Learned estimates of DFT results for real and hypothetical materials (not first-principles results):

ML-DFT-HSE06 run on Mg2Mn(HfN2)3 (P2/m) finished: predicted energy gap = 1.68 eV